Output of a DFT surrogate for real and hypothetical materials.

amorphous Ba0.6La0.4O1.2 on InAs by ML-r2SCAN with hybrid band edges (remark: a learned potential made the glass; this method failed a lab check) → electron barrier height 2.66 eV